Surrogate-model predictions

We ran ML-r2SCAN+rVV10 on Pm-3n W(100) on Fm-3m Pb(110) and found that its work per unit area to separate the interface into two free surfaces is 2.64 J m-2.